Neither calculated nor measured, every value below is a machine-learned model's estimate of what the named method would find. Some random noise has been added.

System: one Ti atom in an interstitial position at the nickel triphosphide/silicon(110) interface (remark: an idealized interface); functional: estimated r2SCAN; best-site segregation energy: -2.0 eV.
Going by estimated HSE06, the binding energy (positive if they attract) (between neutral defects) for vanadium on Si's site next to interstitial Cl in diamond cubic Si (Fd-3m) should be 1.48 eV.
The segregation energy (best interface site versus semiconductor bulk, negative values favour pile-up) for an interstitial B atom at the interface between trimolybdenum silicide (A15) and SiGe(110) (remark: an idealized interface), according to estimated r2SCAN, is about -2.5 eV.
If you need the bulk-to-interface segregation energy for the Mn interstitial at the interface of platinum on SiGe(110) (remark: an idealized interface), estimated r2SCAN gives -1.84 eV.
Estimated HSE06 predicts the association energy (neutral defects, positive if bound) for an aluminum vacancy paired with interstitial ruthenium (V(Al)–Ru(i)) in rhombohedral perovskite lanthanum aluminate to be 8.8 eV.
In estimated r2SCAN, the impurity-modified work of separation associated with La-terminated lanthanum oxyorthosilicate (010) covered first with Cl at an areal density of 6.5 nm^-2 and then with indium(101) (remark: not checked against measurements) is 1.10 J m-2.
For Mn on Al's site next to W on Al's site in wurtzite AlN (P63mc), estimated HSE06 gives the binding energy (positive if they attract) (between neutral defects) as 1.0 eV.
Property: binding energy (positive if they attract) (between neutral defects); system: Si_O–Re_Ga in monoclinic Ga₂O₃; estimated HSE06 value: -0.2 eV.
The value we adopt for the estimated HSE06 binding energy (positive if they attract) (between neutral defects) of a vacancy of Ti next to Be on Ti's site in rutile TiO2 (P42/mnm) is -1.51 eV.
With the estimated r2SCAN functional, the interfacial work of separation for the tin(100)/palladium silicide (11-21) interface with 7.5 atoms of C per square nanometre (remark: not checked against measurements) works out to 1.2 J m-2.
Checked the estimated HSE06 pair binding energy for neutral pair from neutral constituents (positive if bound) for the V_O–Au_Zr center in HfZrO4 (Pc, chemically ordered alloy) and got 5.61 eV.
We report the estimated r2SCAN impurity-modified work of separation for barium(110) on molybdenum monocarbide (10-10) with S at 1.83 monolayer coverage between them (remark: not checked against measurements) as about 0.02 J m-2.
Density functional theory with estimated HSE06 puts the interstitial detachment energy (cost of moving the added interstitial far from the cluster, all species neutral) for the Ag_i defect added to a complex of one vacancy and one Sn on adjoining lattice sites in diamond cubic Si (Fd-3m) at 3.55 eV.
As for Be on Ga's site next to interstitial Li in zinc-blende GaAs (F-43m), the E_b (positive means attraction) for neutral defects with estimated HSE06 comes out at 1.6 eV.
For a system consisting of interstitial Ti sitting between the Sc5Sn3 film and the silicon(100) surface (remark: an idealized interface), the estimated r2SCAN minimum segregation energy (interface minus semiconductor interior, at the most favourable site) is -1.7 eV.
Next is an interstitial Ag atom at the junction of HfZn2 and silicon(110) (remark: an idealized interface), where estimated r2SCAN puts the dopant segregation energy (positive if the dopant prefers the semiconductor interior to every interface site) at -2.8 eV.
In the case of aluminum(111) bonded to Hf-terminated hafnium diboride (0001) with 10.1 atoms/nm² of Cl in between (remark: this method has passed no lab check, and failed one on pairs that react), the relaxed separation work from estimated r2SCAN+rVV10 is about 0.32 J m-2.
For the trap binding energy (last interstitial only, all species neutral, positive if trapped) for a vacancy with two Ga on neighbouring lattice sites in diamond-cubic Ge after capturing the Ti interstitial, the estimated HSE06 value is 2.12 eV.
